Values estimated by a neural network for possibly hypothetical materials

At the ML-r²SCANh level, lithium magnesium germanate (Pmn21, No. 31) shows an estimated minimum direct energy gap of 5.9 eV.